Properties predicted by machine learning for possibly hypothetical materials (not first-principles results):

Q: What does an ML model of a dielectric-dependent hybrid + spin-orbit coupling give for a K0.5Ag0.5TaO3/LaAl0.25Sc0.75O3 heterostructure on NaTa0.25Sb0.75O3(001) (remark: this method failed a lab check)?
A: The VBO (K0.5Ag0.5TaO3 − LaAl0.25Sc0.75O3) is 0.24 eV.

Task: estimate the ML-r2SCAN+rVV10 result for orthorhombic C16H20Te2 in C2221.
Answer: estimated electronic band gap 3.06 eV

Q: What does ML-r2SCAN with HSE06's shift give for Se0.46Ta0.43Te0.11 glass (remark: a learned potential made the glass; this method failed a lab check)?
A: The estimated E_g (Tauc) is 2.02 eV.

Task: estimate the ML-r²SCAN result for cubic Ba2BiCdO6 in Fm-3m.
Answer: plasma frequency 2.37 eV

Task: estimate the ML-r²SCAN result for monoclinic KLaPdO3 in C2/m.
Answer: static relative permittivity 13.9

Task: estimate the ML-r2SCANh result for monoclinic BaMg7Al4Te14 in Cm.
Answer: high-frequency dielectric constant 5.52

Task: estimate the ML-HSE result for La0.52Ti0.36Si0.12O1.74 glass (remark: a learned potential made the glass).
Answer: estimated E_g including tail states 4.77 eV

Q: What does ML-r2SCAN+rVV10 give for hafnium zirconium oxynitride glass (Zr/(Hf+Zr) = 0.21, N/(N+O) = 0.39) (remark: a learned potential made the glass)?
A: The energy of formation is -2.90 eV/atom.

Q: What does ML-r²SCAN give for GaN(10-10) with a TiB overlayer?
A: The interface energy per unit area is 0.84 J/m2.

Q: What does ML-G0W0 with spin-orbit coupling give for tetragonal CaHfN2 in P4/nmm?
A: The estimated electronic band gap is 2.58 eV.

Task: estimate the ML-r²SCAN result for MoRh3 on InP(110).
Answer: interface energy per unit area 0.26 J/m2

Q: What does an ML model of the study of adsorption in HSE06+D4 (starting from r2SCAN's structures) give for the (001) surface plane of orthorhombic Pt4Mo3Ir in Pmmm?
A: The ΔE_ads(OH) at the HSE06-D4 level is -0.34 eV.

Q: What does ML-r2SCAN with HSE06 band edges give for substitutional Ga on the As site (Ga_As) in cubic cobalt triarsenide (CoAs3) in Im-3 (remark: further charges may be stable)?
A: The acceptor ionization energy (-1/0) is 0.01 eV.

Q: What does ML-r2SCAN with HSE06's shift give for As0.39Te0.35Se0.26 glass (remark: a learned potential made the glass; this method failed a lab check)?
A: The estimated E_g (Tauc) is 0.93 eV.

Task: estimate the ML-r²SCAN result for orthorhombic Hf6TlBi in Amm2.
Answer: E_form -0.07 eV/atom

Q: What does ML-r2SCAN with HSE06 band edges give for AlN(10-10) with a LaB6 overlayer (remark: this method failed a lab check)?
A: The Schottky barrier height for electrons is 2.41 eV.